BaSr2LaTaO9 in P-1 | ML-hybrid DFT (HSE06) | estimated band gap: 4.86 eV
Lu3CaCO3 in Pm-3m | ML-hybrid DFT (HSE06) | estimated band gap: 0.00 eV
La4SbAsO4 in I4/mmm | ML-hybrid DFT (HSE06) | estimated band gap: 0.49 eV
Mo3Ti4Zn3O20 in P2/c | an ML model of an optimally tuned hybrid with spin-orbit coupling | estimated band gap: 3.89 eV
AgBe26Se26I in F-43m | ML-HSEsol | estimated band gap: 3.04 eV
B2Ge2AsBa in R3m | ML-G0W0 with spin-orbit coupling | estimated band gap: 0.67 eV
UCu2Sr2S5 in C2/m | an ML model of an optimally tuned hybrid with spin-orbit coupling | estimated band gap: 1.89 eV
ordered Ta0.5Nb0.5Os2O in Aem2 | ML-G0W0 with spin-orbit coupling | estimated band gap: 0.24 eV
Sr3As2 in P-3m1 | ML-hybrid DFT (HSE06) | estimated band gap: 1.37 eV
LaAs3S6 in Cmc21 | ML-hybrid DFT (HSE06) | estimated band gap: 2.05 eV
Fe2InTaRa2O10 in P-1 | ML-hybrid DFT (HSE06) | estimated band gap: 1.82 eV
ordered K1.5Na0.5Te in P-4m2 | ML-hybrid DFT (HSE06) | estimated band gap: 2.85 eV
C26H22Ag2F14O4S2 in P-1 | ML-hybrid DFT (HSE06) | estimated band gap: 4.08 eV
PbNa3Sb2 in C2/c | ML-hybrid DFT (HSE06) | estimated band gap: 0.09 eV
CaGe4O9 in P-6c2 | ML-hybrid DFT (HSE06) | estimated band gap: 4.97 eV
In2Nd2BaO6 in R-3m | ML-hybrid DFT (HSE06) (remark: 4f levels left out) | estimated band gap: 2.88 eV
InZnCs7B2Se9 in Cmcm | ML-hybrid DFT (HSE06) | estimated band gap: 3.01 eV
H6HfZr2N6 in P-3 | ML-hybrid DFT (HSE06) | estimated band gap: 3.67 eV
C24H26N2O14Zn2 in P-1 | ML-hybrid DFT (HSE06) | estimated band gap: 3.95 eV
RuCd7Mg8Se8Te7Br in Cm | ML-hybrid DFT (HSE06) | estimated band gap: 1.37 eV
Ba5Ti4GeGa10O30 in R-3 | ML-hybrid DFT (HSE06) | estimated band gap: 5.09 eV
MoAl6Sr4O16 in I-4m2 | ML-hybrid DFT (HSE06) | estimated band gap: 5.12 eV
Ce3P2N2 in P-62m | ML-hybrid DFT (HSE06) | estimated band gap: 0.79 eV
SnV16Se15 in Cm | ML-hybrid DFT (HSE06) | estimated band gap: 0.79 eV
KSnTe2 in Im-3m | ML-hybrid DFT (HSE06) | estimated band gap: 0.00 eV
In2HgSb2 in P21/m | ML-hybrid DFT (HSE06) | estimated band gap: 0.00 eV
CuGeAgS in R3m | ML-hybrid DFT (HSE06) | estimated band gap: 0.07 eV
Ta2Y2Ca3SiO9 in P-1 | ML-DD-RSH-CAM with spin-orbit coupling | estimated band gap: 1.73 eV
LiSm2YTe5 in C2/m | ML-hybrid DFT (HSE06) (remark: 4f levels left out) | estimated band gap: 1.16 eV
Mg2Ta4ZnO13 in P2/m | ML-hybrid DFT (HSE06) | estimated band gap: 4.95 eV
Rb4BaI6 in R-3c | ML-DD-RSH-CAM with spin-orbit coupling | estimated band gap: 6.14 eV
PuLiO3 in Pnma | ML-hybrid DFT (HSE06) | estimated band gap: 2.09 eV